Output of a DFT surrogate for materials that may not exist.

U₃Ni₂Ge₃S₄ (P-6m2, #187) by ML-DFT (r2SCAN) -> mean interband ε2 from 800 to 2500 nm 23.7
Ac-Au-Zn compound AcAuZn (F-43m, #216) by ML-DFT (r2SCAN) -> states at Fermi level 0.588 per eV per atom
Cd3Hg2H2Br10 (C2/m) by ML-r2SCAN+rVV10 shifted to the HSE06 gap -> Abbe number 16.3
cesium niobium fluoride Cs₃NbF₈ (P6₃mc, #186) by ML-r2SCAN shifted to the HSE06 gap -> refractive index at 589 nm 1.55
TcFeN (P31m) by ML-DFT (LDA) -> net magnetic moment 0.001 μB per atom
tantalum disilicide (10-10)/trigonal silicon nitride (10-10) interface by ML-r2SCAN+rVV10 -> shortest distance across 1.83 Å
lanthanum iron ruthenium germanide La₂FeRuGe₂ (P-4m2, #115) by ML-DFT (r2SCAN) -> highest plasma frequency 2.08 eV
Mg5InGa4 (P4/mmm) by ML-DFT (r2SCAN) -> Debye temperature 253 K